# Values estimated by a neural network for materials that may not exist

BaSnO3/La0.5Y0.5Al0.25Sc0.75O3 heterostructure on a (001) LaScO3 substrate by an ML model of a dielectric-dependent hybrid + SOC (remark: this method failed a lab check) -> CBM of the second layer relative to the first layer 3.44 eV
Ca2Zn3Ge (010) in Pmc2_1, #26 by ML-r2SCAN -> electron work function 3.21 eV
glassy Se-Sb-Te (4 at.% Sb and 2 at.% Te, balance Se) by ML-r2SCAN (remark: a learned potential made the glass) -> low-frequency dielectric constant 9.7
TiPd12 in I4/mmm, (100) surface by ML-r2SCAN -> surface energy 1.69 J/m2
K3Ba10Ac2Pb3O9 in C2/m, #12 by ML-HSE06 -> predicted band gap 0.00 eV
monolayer α-In2Se3 (tetrahedral In down) on PdBi2 by ML-r²SCAN+rVV10 with HSE06 band edges (remark: this method failed a lab check) -> Schottky barrier height for electrons 0.13 eV
Y3Cu2Zn3 in Cmcm, #63 by ML-r2SCAN -> plasma frequency 3.20 eV
YZn3Si (10-17) in R-3m, #166 by ML-r2SCAN -> surface energy 1.09 J/m2
TaOF3 (2L) by ML-r²SCAN+rVV10 (remark: this method failed a lab check) -> work of separation W_sep 0.387 J/m2
melt-quenched amorphous Mo-B-Co (25 at.% B and 8 at.% Co, balance Mo) by ML-r2SCAN (remark: a learned potential made the glass; the modulus is about 15% above a fully relaxed glass's) -> Young's modulus of elasticity 224 GPa
MnRh2Pt8 in C2/m, #12 by ML-r2SCAN -> predicted band gap 0.00 eV
LiGaTiGeO6 in P1, #1, V_{O}^{×} defect, O-rich by ML-r2SCAN -> ΔE_f 3.85 eV